# Values estimated by a neural network for possibly hypothetical materials

Crystal & Space group & System & Functional & Remark & Trap level Et − Ev (0/-1) [eV] \\
\hline
Bi2CdK4 & R-3m, no. 166 & Bi on the Cd site (Bi_{Cd}) & ML-DD-RSH-CAM & further charges may be stable & 1.23 \\